A fitted model's guesses for possibly hypothetical materials:

Compound	Space group	Case	Functional	Remark	Result
Pnma MoO3(100) on Cmcm BaZnOS(011), fit 3	-	-	ML-r2SCAN+rVV10	this method failed a lab check	work of separation per unit area 0.5 J/m^2
Ti₃Y₂Ni₄(100) surface	No. 2	-	ML-r²SCAN	-	specific surface energy 1.6 J/m^2
Cd8Te7Se	F-43m	Eu on Cd's site	ML-r2SCAN+rVV10 with HSE06 band edges	further charges may be stable	charge-state transition level (1+/0) referenced to the VBM 0.3 eV
amorphous magnesium zirconium lanthanum oxide (Zr/(Mg+Zr+La) = 0.43, La/(Mg+Zr+La) = 0.09)	-	-	ML-r2SCAN+rVV10	a learned potential made the glass	tensile modulus 126 GPa
Im-3m Mo(111) on Pnnm RuP2(101)	-	-	ML-r2SCAN+rVV10 with HSE06 band edges	this method failed a lab check	n-type barrier height 0.4 eV
1L-SnSe₂ contacted by NiSi₂(110)	-	-	ML-r2SCAN+rVV10 with HSE06 band edges	this method failed a lab check	n-type barrier height 0.1 eV
LuIr₂Ga₂(105) surface	No. 139	-	ML-r²SCAN	-	work function Φ 4.1 eV
YZrSn₃Se₅	No. 10	-	ML-HSE	-	predicted energy gap 0.0 eV
Na₃BS₃	No. 62	P substituting for S	ML-HSE	further charges may be stable	charge-state transition level (0/1−) referenced to the VBM 1.9 eV
TiSn₂S₆	No. 60	-	ML-HSE	-	predicted energy gap 1.5 eV
Nb₅N₆(101̄2) [P6₃/mcm]/CsH(110) [Fm3̄m] interface	-	-	ML-r2SCAN+rVV10	this method failed a lab check	work of separation per unit area 1.4 J/m^2
YB₃O₆	No. 146	-	ML-r2SCAN+U, with HSE06's ε∞	-	static dielectric constant ε_0 11